Estimated by a model fitted to DFT

## ScPd3(111) (Pm-3m) deposited on LaMg(110) (Pm-3m)
ML-r2SCAN+rVV10 results
work of separation: 2.78 J/m²

## barium oxide (100) (Fm-3m) deposited on iron monosilicide (100) (P2_13)
ML-r2SCAN+rVV10 results
work of separation: 1.04 J/m²

## Ta-terminated tantalum diboride (0001) with a lanthanum(001) overlayer
ML-r2SCAN+rVV10 results
remark: this method has passed no lab check, and failed one on pairs that react
work of separation: 2.87 J/m²

## tungsten(110) (Im-3m) deposited on nickel germanide (001) (Pnma)
ML-r2SCAN+rVV10 results
work of separation: 3.73 J/m²

## cobalt(111) (Fm-3m) deposited on ruthenium aluminide (100) (Pm-3m)
ML-r2SCAN+rVV10 results
work of separation: 4.58 J/m²

## Fd-3m Ge(100) on F-43m ZrCoBi(100)
ML-r2SCAN+rVV10 results
work of separation: 2.08 J/m²

## TiGa3(101) (I4/mmm) deposited on tin dioxide (101) (P4_2/mnm)
ML-r2SCAN+rVV10 results
remark: this method failed a lab check: work of separation
work of separation: 2.56 J/m²

## scandium arsenide (100) (Fm-3m) deposited on discandium carbide (01-11) (P-3m1)
ML-r2SCAN+rVV10 results
work of separation: 1.47 J/m²

## VIr3(111) (Pm-3m) deposited on palladium silicide (11-21) (P-62m)
ML-r2SCAN+rVV10 results
work of separation: 4.2 J/m²

## Nb2B3(010) (Cmcm) deposited on barium dititanate (001) (C2)
ML-r2SCAN+rVV10 results
remark: this method failed a lab check: work of separation
work of separation: 1.25 J/m²

## Ti2GaC(0001) (P6_3/mmc) deposited on bismuth vanadate (110) (C2/c)
ML-r2SCAN+rVV10 results
remark: this method failed a lab check: work of separation
work of separation: 3.76 J/m²

## P21/c MoO2(10-1) on R-3m NaHF2(11-20)
ML-r2SCAN+rVV10 results
remark: this method failed a lab check: work of separation
work of separation: 0.72 J/m²

## Pm-3m CoGa(110) on Pnma SrHfO3(001)
ML-r2SCAN+rVV10 results
remark: this method failed a lab check: work of separation
work of separation: 1.32 J/m²

## tin(110) (I4_1/amd) deposited on copper(100) (Fm-3m)
ML-r2SCAN+rVV10 results
work of separation: 2.13 J/m²

## MgCu2(110) (Fd-3m) deposited on molybdenum disilicide (001) (I4/mmm)
ML-r2SCAN+rVV10 results
work of separation: 3.11 J/m²

## aluminum(100) (Fm-3m) deposited on rubidium oxide (111) (Fm-3m)
ML-r2SCAN+rVV10 results
remark: this method failed a lab check: work of separation
work of separation: 0.42 J/m²

## AgMg(110) on OsB2(210) (ruthenium diboride structure)
ML-r2SCAN+rVV10 results
remark: this method has passed no lab check, and failed one on pairs that react
work of separation: 2.44 J/m²

## Pt3Ge(112) (I4/mcm) deposited on Zr5Te4(100) (I4/m)
ML-r2SCAN+rVV10 results
work of separation: 2.03 J/m²

## P41212 Ti5Si4(100) on P-6m2 WN(10-12)
ML-r2SCAN+rVV10 results
work of separation: 4.55 J/m²

## pentatitanium trisilicide (0001) (P6_3/mcm) deposited on Cu2SnTe3(101) (Imm2)
ML-r2SCAN+rVV10 results
work of separation: 2.63 J/m²

## ZrPtGe(001) (Pnma) deposited on lead iodide (0001) (P6_3mc)
ML-r2SCAN+rVV10 results
remark: this method failed a lab check: work of separation
work of separation: 0.56 J/m²

## Ba3SnO(111) (Pm-3m) deposited on KDyS2(0001) (R-3m)
ML-r2SCAN+rVV10 results
remark: this method failed a lab check: work of separation
work of separation: 0.79 J/m²

## Ga-terminated Ti2GaC(0001) with a cerium(111) overlayer
ML-r2SCAN+rVV10 results
remark: this method has passed no lab check, and failed one on pairs that react
work of separation: 2.83 J/m²

## titanium digermanide (010) (Fddd) deposited on Zr3AlN(001) (Cmcm)
ML-r2SCAN+rVV10 results
work of separation: 2.59 J/m²